Crystal; Symmetry; Functional; Result
GeS (001)/trigonal GeO2 (10-11) heterostructure; -; ML-r²SCAN+rVV10 with HSE06 band edges; VBM of GeS relative to GeO2 3.72 eV
Ag3SiMn; Cm; ML-r²SCAN; enthalpy of formation 0.04 eV/atom